Sc7Te (Cmcm), interchange of one Sc atom and one Te atom, charge: 0
functional: ML-DFT-r2SCAN
close anti-site pair energy: 1.64 eV

Ir2MoTa (P4/mmm), interchange of one Mo atom and one Ir atom, charge: 0
functional: ML-DFT-r2SCAN
close anti-site pair energy: 0.64 eV

Ti3CrTe8 (C2/m), interchange of one Cr atom and one Ti atom, charge: 0
functional: ML-r²SCAN+rVV10
close anti-site pair energy: 0.07 eV

In5S4 (I4/m), interchange of one S atom and one In atom, charge: 0
functional: ML-DFT-r2SCAN
close anti-site pair energy: 1.82 eV

Mo3Ni2 (P4/mbm), Ni and Mo on each other's sites, charge: 0
functional: ML-DFT-r2SCAN
close anti-site pair energy: 1.48 eV

diphosphorus trisulfide (P2_1/c), interchange of one P atom and one S atom, charge: 0
functional: ML-r²SCAN+rVV10
close anti-site pair energy: 2.53 eV

VHf10Sb5 (I422), interchange of one Hf atom and one Sb atom, charge: 0
functional: ML-DFT-r2SCAN
close anti-site pair energy: 1.92 eV

TaAg3O4 (P2/c), interchange of one Ag atom and one Ta atom, charge: 0
functional: ML-DFT-r2SCAN
close anti-site pair energy: 2.90 eV

YCo4Si2 (P6/mmm), Co and Si on each other's sites, charge: 0
functional: ML-DFT-r2SCAN
close anti-site pair energy: 1.25 eV

YLi2Si2 (I4/mmm), Li and Si on each other's sites, charge: 0
functional: ML-DFT-r2SCAN
close anti-site pair energy: 1.66 eV

ZnAg3Ba6 (P2_1/m), interchange of one Ag atom and one Zn atom, charge: 0
functional: ML-DFT-r2SCAN
close anti-site pair energy: -0.10 eV

CrPdTe2 (R-3m), interchange of one Cr atom and one Pd atom, charge: 0
functional: ML-r²SCAN+U
close anti-site pair energy: 0.48 eV

InGe7 (P-43m), Ge and In on each other's sites, charge: 0
functional: ML-DFT-r2SCAN
close anti-site pair energy: -0.08 eV

W2PdBeO8 (P4_2/m), interchange of one W atom and one Be atom, charge: 0
functional: ML-DFT-r2SCAN
close anti-site pair energy: 4.26 eV

Pt12Pd4K7CsS24 (P-1), interchange of one K atom and one Pt atom, charge: 0
functional: ML-DFT-r2SCAN
close anti-site pair energy: 2.50 eV

AcGd3GeMo2O13 (P2_12_12_1), interchange of one Gd atom and one Mo atom, charge: 0
functional: ML-r²SCAN+U
close anti-site pair energy: 2.54 eV

Mo2Ce (P6_3/mmc), interchange of one Mo atom and one Ce atom, charge: 0
functional: ML-DFT-r2SCAN
close anti-site pair energy: 2.26 eV

CoMnS (Pnma), interchange of one Co atom and one Mn atom, charge: 0
functional: ML-DFT-r2SCAN
close anti-site pair energy: 1.29 eV

In3AlSb4 (P-43m), Al and In on each other's sites, charge: 0
functional: ML-r²SCAN+rVV10
close anti-site pair energy: -0.05 eV

P2Se3 (P-1), P and Se on each other's sites, charge: 0
functional: ML-r²SCAN+rVV10
close anti-site pair energy: 1.88 eV

Sn2Al2Y (P-3m1), interchange of one Al atom and one Sn atom, charge: 0
functional: ML-DFT-r2SCAN
close anti-site pair energy: 0.78 eV

InTeO3Cl (P2_1/c), interchange of one In atom and one Te atom, charge: 0
functional: ML-r²SCAN+rVV10
close anti-site pair energy: 2.38 eV

HgIn15O24 (P1), Hg and O on each other's sites, charge: 0
functional: ML-DFT-r2SCAN
close anti-site pair energy: 2.79 eV

TiCaSi (I4/mmm), interchange of one Ca atom and one Ti atom, charge: 0
functional: ML-DFT-r2SCAN
close anti-site pair energy: 1.95 eV

Co3Ru (P6_3/mmc), interchange of one Co atom and one Ru atom, charge: 0
functional: ML-DFT-r2SCAN
close anti-site pair energy: -0.13 eV

Au3Pd (Cmce), Au and Pd on each other's sites, charge: 0
functional: ML-DFT-r2SCAN
close anti-site pair energy: 0.20 eV

SnBeO3 (R3c), interchange of one Sn atom and one Be atom, charge: 0
functional: ML-DFT-r2SCAN
close anti-site pair energy: 1.73 eV

TiCo2Si (P6_3/mmc), interchange of one Co atom and one Si atom, charge: 0
functional: ML-DFT-r2SCAN
close anti-site pair energy: 1.82 eV

InCu2Sc2 (P4/mbm), interchange of one Cu atom and one In atom, charge: 0
functional: ML-DFT-r2SCAN
close anti-site pair energy: 1.32 eV

lutetium oxide (P-3m1), interchange of one Lu atom and one O atom, charge: 0
functional: ML-r²SCAN+rVV10
close anti-site pair energy: 10.65 eV

Bi2YLi (P4/nmm), interchange of one Bi atom and one Li atom, charge: 0
functional: ML-DFT-r2SCAN
close anti-site pair energy: 2.79 eV

Mg5As8PtRh6 (P4/mmm), interchange of one Pt atom and one Rh atom, charge: 0
functional: ML-DFT-r2SCAN
close anti-site pair energy: -0.04 eV